Predictions of a model fitted to DFT for materials that may not exist (not first-principles results)

ScGeMoO6 in P42nm by ML-r2SCAN+U (remark: without LO-TO splitting) => ω_max(Γ) 824 1/cm
Sc-Ga-Fe-Os compound Sc2Ga2Fe3Os9 in R3m by ML-DFT (r2SCAN) (remark: without LO-TO splitting) => ω_max(Γ) 320 1/cm
BaCdB2O5 in C2 by ML-hybrid DFT (HSE06) (remark: without LO-TO splitting) => ω_max(Γ) 1420 1/cm
MnGaSe3 (manganese gallium selenide) in Cmc21 by ML-r2SCAN+rVV10 (remark: without LO-TO splitting) => ω_max(Γ) 283 1/cm
Na2SO4 in Pnma by ML-DFT (r2SCAN) (remark: without LO-TO splitting) => ω_max(Γ) 1204 1/cm
CdHAsO3 in R-3 by ML-DFT (r2SCAN) (remark: without LO-TO splitting) => ω_max(Γ) 2831 1/cm
La(CN2)Cl in P21/m by ML-DFT (r2SCAN) (remark: without LO-TO splitting) => ω_max(Γ) 2100 1/cm
Rb2GaH4 (rubidium gallium hydride) in P42/mnm by ML-DFT (r2SCAN) (remark: without LO-TO splitting) => ω_max(Γ) 1659 1/cm
Rb6VNbS8 in P-4m2 by ML-DFT (r2SCAN) (remark: without LO-TO splitting) => ω_max(Γ) 479 1/cm
Gd3In5O12 in P31m by ML-r2SCAN+U (remark: without LO-TO splitting) => ω_max(Γ) 625 1/cm
RbSbO3 in P-31c by ML-PBE0 (remark: without LO-TO splitting) => ω_max(Γ) 693 1/cm
Mg3GeAsHO6 in P-1 by ML-DFT (r2SCAN) (remark: without LO-TO splitting) => ω_max(Γ) 2430 1/cm
Ba2Mg2Sb2O in Cm by ML-DFT (r2SCAN) (remark: without LO-TO splitting) => ω_max(Γ) 419 1/cm
Cu3CaFe2(SeO4)3 in C2/m by ML-r2SCAN+U (remark: without LO-TO splitting) => ω_max(Γ) 802 1/cm
SrTa4O11 (strontium tantalum oxide) in P6322 by ML-r2SCANh (remark: without LO-TO splitting) => ω_max(Γ) 938 1/cm
Ca4Mg3Zn6CO15 in P-1 by ML-r2SCANh (remark: without LO-TO splitting) => ω_max(Γ) 1272 1/cm
CdBeTe2 in P-4m2 by ML-DFT (r2SCAN) (remark: without LO-TO splitting) => ω_max(Γ) 440 1/cm
Cu8Sb7Te24P in C2/m by ML-r2SCAN+rVV10 (remark: without LO-TO splitting) => ω_max(Γ) 278 1/cm
Ba2GeTe5 in Cm by ML-r2SCAN+rVV10 (remark: without LO-TO splitting) => ω_max(Γ) 229 1/cm
Zr4RuCu3 in P4/mmm by ML-DFT (r2SCAN) (remark: without LO-TO splitting) => ω_max(Γ) 227 1/cm
InTiNbO6 (indium titanium niobium oxide) in Pna21 by ML-hybrid DFT (HSE06) (remark: without LO-TO splitting) => ω_max(Γ) 861 1/cm
La-Sc-Zn-Ru compound La2Sc2ZnRu in Cmc21 by ML-DFT (r2SCAN) (remark: without LO-TO splitting) => ω_max(Γ) 221 1/cm
In6Te5 (indium telluride) in C2/m by ML-r2SCAN+rVV10 (remark: without LO-TO splitting) => ω_max(Γ) 141 1/cm
La5Y3O12 (lanthanum yttrium oxide) in I212121 by ML-DFT (r2SCAN) (remark: without LO-TO splitting) => ω_max(Γ) 551 1/cm
Mg30MnCoO32 in Pmmm by ML-r2SCAN+U (remark: without LO-TO splitting) => ω_max(Γ) 637 1/cm
CsBaBiTeO6 in F-43m by ML-DFT (r2SCAN) (remark: without LO-TO splitting) => ω_max(Γ) 680 1/cm
MgHg3O4 (magnesium mercury oxide) in C2/c by ML-DFT (r2SCAN) (remark: without LO-TO splitting) => ω_max(Γ) 633 1/cm
TbFeSbO5 in P1 by ML-r2SCAN+U (remark: without LO-TO splitting) => ω_max(Γ) 712 1/cm
Co3Ge2 (cobalt germanide) in Pnma by ML-DFT (r2SCAN) (remark: without LO-TO splitting) => ω_max(Γ) 324 1/cm
RbCaCl3 in Pnma by ML-r2SCAN+rVV10 (remark: without LO-TO splitting) => ω_max(Γ) 288 1/cm
BaCo(CO3)2 in P-1 by ML-r2SCAN+U (remark: without LO-TO splitting) => ω_max(Γ) 1458 1/cm
Cu2WSe4 in I-42m by ML-r2SCAN+rVV10 (remark: without LO-TO splitting) => ω_max(Γ) 306 1/cm